# A fitted model's guesses for possibly hypothetical materials

With ML-r²SCAN, we obtain for the Be_P + P_Be antisite pair in KBe2P3O10 (C2/c) (charge: 0) a formation energy of a close antisite pair of 2.80 eV.

With ML-r²SCAN, we obtain for Ho5Si3B (P63/mcm) a ρ(300 K) of 171 μΩ-cm.

With ML-r2SCAN+rVV10 with HSE06 band edges, we obtain for a missing Te atom in HgMg2Te3 (Cmc21) (at the allowed chemical potentials that minimize its formation energy) (remark: further charges may be stable) a ΔHf (EF = E_VBM + Eg/2) of 1.98 eV.

With ML-r2SCAN+rVV10 with HSE06 band edges, we obtain for a film of Au(111) on Hf-terminated SrHfO3(101) a barrier height ΦBn of 3.32 eV.

With ML-r2SCAN+rVV10, we obtain for non-crystalline Se0.55Ga0.29Ag0.16 (remark: a learned potential made the glass) a Young's modulus E of 38.0 GPa.

With ML-r2SCAN+rVV10, we obtain for InGaP2(100) (P-4m2) [zincblende (110)]/AlGaN2(110) (Pmc21) [wurtzite (10-10)] (remark: this method failed a lab check) an interface separation energy of 1.37 J/m2.

Calculations on Zr7O8 (Fm-3m) with ML-r²SCAN yield a predicted electronic band gap of 0.00 eV.

With ML-r²SCAN, we obtain for palladium monoantimonide(10-11) surface (P63/mmc) a work function of 4.67 eV.

With ML-r2SCAN+rVV10, we obtain for the Se_Ca + Ca_Se antisite pair in CaSe7O8 (R3m) (charge: 0) a formation energy of a close antisite pair of 1.83 eV.

With ML-r2SCAN+U, we obtain for Na3Ni2SbO6 (P21212) (at 300 K) an isotopically pure lattice thermal conductivity of 6.5 W/m·K.

Calculations on a CuGaTe2(110) (I-42d)/CuRhO2(01-12) (R-3m) heterostructure with ML-r2SCAN+rVV10 with HSE06 band edges yield a VBO (CuGaTe2 − CuRhO2) of 0.81 eV.

Calculations on Hf3Si2(100) (P4/mbm)/Gd3NbO7(100) (Cmcm) with ML-r2SCAN+rVV10 (remark: this method failed a lab check) yield an interface separation energy of 2.34 J/m2.

Calculations on the (11-1) surface of LiMo2O4 (P-1) with ML-r²SCAN yield an ionization energy of 4.17 eV.

With ML-r²SCAN, we obtain for PuMo2Si2C(112) surface (P4/mmm) a work function of 4.00 eV.

Calculations on Sc in an interstitial position in Ca3ZnTe2Se2 (P-1) with an ML model of the study of a defect (r2SCAN+rVV10, against HSE06's band edges) (remark: further charges may be stable) yield a defect formation energy for a midgap Fermi level, minimized over the allowed atomic chemical potentials of 2.22 eV.

Calculations on strontium zincate (P3121) with ML-r2SCAN0 yield a static dielectric constant κ of 12.0.